Approximate values from a learned model (not calculations).

When Co$_{5}$Y$_{3}$B$_{2}$ (space group P4/mbm, #127) is calculated with ML-r2SCAN, the spin polarization at the Fermi level is -4 %.